amorphous Si47Sr37P16 oxynitride with 20% N was studied in ML-r2SCAN+rVV10 (remark: a learned potential made the glass), where its formation energy per atom (E_form) equals -2.70 eV atom⁻¹.
Within ML-DFT (r2SCAN), SrScMn₂CoPd₂Rh (Immm) is found to have a predicted bandgap energy of 0.00 eV.
Within ML-r2SCAN+rVV10, P42/mnm MoO2(101) on Pmmn Ag3Sn(100) (remark: this method failed a lab check) is found to have a W_sep of 1.20 J/m².
Within ML-DFT (r2SCAN), the (10-14) surface of Sc2GeTe (R3m) is found to have a Cl adsorption energy (r2SCAN) of -1.78 eV.
Within ML-r2SCAN+rVV10 with HSE06 band edges, P4/nmm ThOS(001) on a Fm3̄m CaTe(100) substrate is found to have a valence band offset (ThOS relative to CaTe) of -1.53 eV.
Within ML-r2SCAN+rVV10, Rb3I2Cl (P-3m1) is found to have a shear modulus of 6.5 GPa.
the junction between InₓAl₁₋ₓP (x = 0.6875) and Ge, (001) orientation, at the in-plane lattice constant of Ge was studied in ML-HSE06 with spin–orbit coupling (remark: this method failed a lab check), where its valence band offset (In₀.₆₈₇₅Al₀.₃₁₂₅P relative to Ge) equals -1.06 eV.
Within ML-DFT (r2SCAN), the (10-1) surface of TlAlO3 (P21/c) is found to have a valence band maximum below the vacuum level of 6.77 eV.